Estimates, from a fitted model

# ML-estimated elastic constant C11 [gigapascals]; ML-estimated bulk modulus B [GPa]
CBr | 14, 12.1
Zr$_2$Tb$_6$Ge$_4$O$_{21}$ | 270, 162
Ni7Ta2 | 310, 220
Nb0.86Mo0.14 | 260, 179
In$_{0.093}$Al$_{0.837}$B$_2$ | 502, 167
V0.5Cr0.5 | 310, 184
CeIr4Sb12 | 190, 105
IrCoFe | 270, 209
Ni$_2$LuSi$_2$C | 260, 160
SrRbC$_{18}$Br$_3$Cl$_{18}$ | 15, 10.2
V$_{0.91}$Pt$_{0.09}$ | 280, 189
Ga6Se | 90, 53
AgSn | 90, 62
Ta0.77W0.23 | 310, 217
Ni$_{0.81}$Rh$_{0.19}$ | 270, 196
Rh$_{0.96}$Au$_{0.04}$ | 400, 258